Machine-learning estimates, not calculations

## cubic YP(100)/cubic NdCd(110)
ML-r²SCAN+rVV10 results
work of separation: 1.39 J/m²

## cubic ScAuSn(100)/tetragonal MgSb2O6(001)
ML-r²SCAN+rVV10 results
work of separation: 3.66 J/m²